ML-r2SCAN gives the Sr impurity in HCP Co at T = 450 K a grain-boundary segregation free energy ΔG_seg of -1.9 eV.

ML-r2SCAN+rVV10 gives the neutral point defect V_Se in K2BaCu2Ge4Se10 (space group C2/m) (Se-rich) a defect formation enthalpy ΔHf of 1.3 eV.

ML-r2SCAN predicts that PbSi(PO4)2 (space group C2/m) has an effective mass of a hole (m*h) of 2.0 m0.

ML-r2SCAN+U+rVV10 predicts that Cs3HgCl5 (100) (space group I4/mcm) has an ionization potential of 5.9 eV.

ML-r2SCAN predicts that ZrRuZn2 (space group Pmmn) has a plasma frequency of 3.8 eV.

ML-r2SCAN gives a-(In2O3)0.53(Ga2O3)0.47 (remark: a learned potential made the glass) a static relative permittivity εr of 14.

ML-r2SCAN+rVV10 with HSE06 band edges gives the CaSc2O4(001)/YOF(0001) interface a barrier height for holes going from CaSc2O4 to YOF of 0.7 eV.

ML-r2SCAN gives Sr6Zr3Au (space group P-62m) a predicted band gap of 0.0 eV.